Properties predicted by machine learning for real and hypothetical materials (not calculations).

Task: estimate the ML-r2SCAN with HSE06's shift result for amorphous Hf67Si18Al15 oxide (remark: a learned potential made the glass; this method failed a lab check).
Answer: estimated Tauc gap 5.70 eV

Q: What does ML-HSE06 + SOC give for Zn₀.₄₃₇₅Mg₀.₅₆₂₅S₀.₅₆₂₅Te₀.₄₃₇₅/In₀.₆₂₅Al₀.₃₇₅As₀.₄₃₇₅P₀.₅₆₂₅, pseudomorphic on InP(110) (remark: this method failed a lab check)?
A: The CBO (In₀.₆₂₅Al₀.₃₇₅As₀.₄₃₇₅P₀.₅₆₂₅ relative to Zn₀.₄₃₇₅Mg₀.₅₆₂₅S₀.₅₆₂₅Te₀.₄₃₇₅) is -0.41 eV.

Task: estimate the ML-r2SCAN with HSE06 band edges result for an aluminum-for-magnesium substitution in tetragonal CaMg₃SiN₄ (space group #88) (remark: further charges may be stable).
Answer: charge-state transition level (0/+1) referenced to the VBM 3.57 eV

Task: estimate the ML-DFT-r2SCAN result for the (112̄0) surface plane of rhombohedral RaSr₃Zr₂Hf₂O₁₂ (space group #160).
Answer: specific surface energy 1.39 J m⁻²

Task: estimate the ML-r2SCAN+rVV10 result for 1L Sb₂Te₃ contacted by Ni(100).
Answer: unrelaxed work of adhesion 2.68 J m⁻²

Task: estimate the ML-DFT-HSE06 result for monoclinic AuGeSbP₃ (space group #8).
Answer: estimated energy gap 0.00 eV

Task: estimate the ML-DFT-r2SCAN result for amorphous Hf60Al34As6 oxide (remark: a learned potential made the glass).
Answer: εs 15.2

Task: estimate the ML-DFT-r2SCAN result for the crystalline MoVC₂–amorphous ZrO₂ interface, interfacial oxygen 4.5 nm⁻² (remark: a learned potential made the glass; this method failed a lab check).
Answer: effective work function 4.07 eV

Task: estimate the ML-DFT-r2SCAN result for trigonal SmMg₄Ti₁₅Zn₁₂Cu (space group #163).
Answer: plasma energy ħω_p 1.62 eV

Task: estimate the ML-DFT-r2SCAN result for rhombohedral KIO₃ (space group #160) (remark: without LO-TO splitting).
Answer: maximum zone-center phonon frequency (no LO-TO splitting) 772 1/cm

Task: estimate the ML-DFT-r2SCAN result for hexagonal Ba₈AlSiSn₂Au₃ (space group #189).
Answer: B0 28.5 GPa

Q: What does ML-DFT-HSE06 give for RaSr11Te4O24 (space group I41/a)?
A: The estimated energy gap is 4.64 eV.